Surrogate-model predictions for materials that may not exist.

We ran ML-r²SCAN+rVV10 with HSE06 band edges on a Cd(0001) coating on GaN(11−20) and found that its electron barrier is 1.11 eV.

When a Ca(001) coating on Ti-ended PbTiO3(100) is calculated with ML-r²SCAN+rVV10 with HSE06 band edges, the electron barrier is 0.15 eV.